Every entry in this file is a machine-learned estimate of what the listed functional would return, not a calculated or measured result. Some random noise has been added.

Modelling CrB-type VB(111) coated with In(101), with 1.11 ML of Al at the boundary (remark: this method has passed no lab check, and failed one on pairs that react) with ML-estimated r2SCAN+rVV10, one finds that the work of separation after relaxation is 1.6 J/m².
Entry for an interface holding 6.9e14 B atoms per square centimetre between Be(0001) and B-ended aluminium diboride-type NbB2(0001) (remark: not checked against measurements): ML-estimated r2SCAN relaxed work of adhesion = 1.6 J/m2.
The short answer is that the ML-estimated r2SCAN impurity-modified work of separation for the interface between Au(111) and Mo-ended A15-type Mo3Si(001) containing 4.9e14 N atoms per square centimetre (remark: not checked against measurements) is about 1.3 J/m².
Estimated relaxed adhesion energy (work per area to split the interface, minimized over which surface keeps the impurity) for Au(001) on TaB(101) (CrB structure) with C at a coverage of 0.56 ML trapped beneath the film (remark: this method has passed no lab check, and failed one on pairs that react) (ML-estimated r2SCAN+rVV10): 1.89 J/m².
Turning to a film of Mg(0001) on YOF(0001) (rhombohedral oxyfluoride structure) with Mg at a dose of 5.8e14 cm^-2 at the interface (remark: this method failed a lab check: a work of adhesion's change between two substrates), the ML-estimated r2SCAN+rVV10 interfacial work of separation (both surfaces relaxed, impurity retained by the one that binds it more strongly) amounts to 0.7 J/m2.
With the ML-estimated r2SCAN+rVV10 functional, the relaxed separation energy per unit area for the Ru(0001)/lithium niobate-type LiTaO3(10-10) interface after the addition of a sheet density of 3.6e14 H atoms per cm² (remark: this method failed a lab check: a work of adhesion's change between two substrates) works out to about 1.14 J/m².
ML-estimated r2SCAN | RuO2(101) (rutile structure) coated with Au(111), with C impurities at 1.3e15 cm⁻² at the boundary (remark: not checked against measurements) | work of separation | 0.41 J/m2
For the interface between NiAl(110) and B-ended YB2(0001) (aluminium diboride structure) containing F at a coverage of 0.38 ML (remark: this method has passed no lab check, and failed one on pairs that react), the relaxed work of separation (impurity left on the energetically preferred surface) at the ML-estimated r2SCAN+rVV10 level of theory is about 2.2 J/m2.
For the Ag(111)/ZrO2-ended cubic perovskite-type BaZrO3(001) interface after the addition of N at 3.4 atoms per nm² (remark: not checked against measurements), we find the ML-estimated r2SCAN film-substrate work of separation (including relaxation, with the impurity remaining on the surface where it is more stable) to be 0.1 J/m2.
The table lists the ML-estimated r2SCAN+rVV10 relaxed work of separation (impurity left on the energetically preferred surface) for Cu(111) in contact with RuO2(110) (rutile structure) across an interface containing 11.5 C atoms per square nanometre (remark: this method has passed no lab check, and failed one on pairs that react) as 0.91 J/m².
Within the ML-estimated r2SCAN approximation, the relaxed film-substrate work of separation for rutile-type TiO2(110) coated with Zn(0001), with S at a dose of 1.2e15 cm^-2 at the boundary (remark: not checked against measurements) takes the value about 0.71 J/m².
If you need the interfacial work of separation for a film of W(110) on rock salt-type TiC(001) with 9.5e14 C atoms per square centimetre at the interface (remark: this method has passed no lab check, and failed one on pairs that react), ML-estimated r2SCAN+rVV10 gives about 3.7 J/m2.
The impurity-modified work of separation for Ta(110) on HfC(001) (rock salt structure) with 8.4e14 atoms/cm² of C where the two meet (remark: this method has passed no lab check, and failed one on pairs that react), according to ML-estimated r2SCAN+rVV10, is 3.3 J/m2.
This section concerns Nb(110) deposited over C at 0.23 monolayer coverage on anti-CdI2-type Ta2C(0001) (remark: this method has passed no lab check, and failed one on pairs that react), whose separation energy per unit area (after relaxation, impurity kept on the side that minimizes the energy) in ML-estimated r2SCAN+rVV10 is about 5.78 J/m2.
We report the ML-estimated r2SCAN relaxed work of separation for the Cu(001)/TiC(110) (rock salt structure) interface with 1.4e15 atoms/cm² of H (remark: not checked against measurements) as about 1.3 J/m².
For an interface holding 1.0e15 atoms/cm² of Cr between Cr(110) and TiB(101) (FeB structure) (remark: not checked against measurements), the relaxed film-substrate work of separation at the ML-estimated r2SCAN level of theory is about 5.3 J/m2.
